Estimated by a model fitted to DFT

{"formula": "HfSiO4", "sg": "I41/amd", "case": "In_Si-K_Hf complex", "xc": "ML-HSE06", "binding energy, neutral complex from neutral partners [eV]": 0.92}